Estimates from a network trained on simulations for real and hypothetical materials (not simulated directly):

When TlCeZrO₄ in P4/nmm, #129 is calculated with ML-r²SCAN+U, the distance to the next valence band of its spin is 0.011 eV.